Surrogate-model predictions for known or invented materials.

crystal & space group & system & method & remark & result \\
\hline
monoclinic BaGeSnS$_4$ & P2$_1$/m, no. 11 & sulfur vacancy (V$_{S}$) & ML-HSE & further charges may be stable & (0/1−) thermodynamic transition level above the valence band edge 2.21 eV \\
monoclinic Ca$_2$Mg$_3$Ta$_5$Ga$_5$O$_{25}$ & C2/c, no. 15 & - & ML-r²SCAN & - & predicted energy band gap 4.15 eV \\
PuTcF7 & P21 & (001) surface & ML-r²SCAN+U & - & E$_{vac}$ − E$_{VBM}$ 7.02 eV \\
CsFe2Mo2O10H3 & C2/m & - & ML-HSE & - & electronic part of the relative permittivity (ε$_{el}$) 3.26 \\